Estimated by a model fitted to DFT

monoclinic HfO2, substitutional Ag on the Hf site as a nearest neighbour of the In-on-Hf substitution
functional: surrogate HSE06
remark: shallow levels aren't counted
ε(-2/-3) − E_V: 2.11 eV

monoclinic ZrO2 in P21/c, Ba on Zr's site next to Na on Zr's site
functional: surrogate HSE06
remark: shallow levels aren't counted
transition level above valence band (-3/-5): 2.56 eV

theta-Al2O3, Na on Al's site next to Zr on Al's site
functional: estimated HSE06
remark: shallow levels aren't counted
+1/0 level relative to the VBM: 0.83 eV

diamond cubic Si in Fd-3m, Ag on Si's site next to interstitial vanadium (V, which isn't a vacancy)
functional: ML-predicted HSE
remark: shallow levels aren't counted
(0/-) level relative to the valence band maximum: 0.92 eV

β-Ga2O3 in C2/m, interstitial Li next to interstitial vanadium (V, which isn't a vacancy)
functional: surrogate DFT-HSE06
remark: shallow levels aren't counted
triple donor level (2+/3+) above E_v: 2.77 eV

quartz-type GeO2, N_i defect immediately neighbouring the Mg-on-Ge substitution
functional: ML-predicted HSE06
remark: shallow levels aren't counted
(+1/0) level measured from the valence band maximum: 2.09 eV

cubic Y2O3 in Ia-3, lithium at an yttrium site next to a nitrogen atom at an interstitial site
functional: surrogate HSE06
remark: shallow levels aren't counted
ε(-2/-3) − E_V: 3.57 eV

molybdenite (MoS2) in P63/mmc, C_Mo-Ge_Mo pair
functional: estimated HSE06
remark: shallow levels aren't counted
-1/-2 charge-state transition energy above the VBM: 0.63 eV

hexagonal La2O3, complex of the Br_O substitutional defect and N on the O sublattice at nearest-neighbour separation
functional: ML-predicted HSE06
remark: shallow levels aren't counted
location of ε(+7/+6) above the valence band edge: 0.2 eV

3C-SiC in F-43m, B on Si's site next to Mg on Si's site
functional: ML-HSE06
remark: shallow levels aren't counted
transition level above valence band (0/-1): 0.64 eV

zinc-blende GaAs, La on Ga's site next to Nb on Ga's site
functional: surrogate HSE06
remark: shallow levels aren't counted
transition level above valence band (+2/+1): 0.43 eV

α-quartz SiO2, nearest-neighbour configuration of a single O vacancy and the Si interstitial
functional: surrogate HSE06
remark: shallow levels aren't counted
thermodynamic +2/+1 level above the valence band: 3.35 eV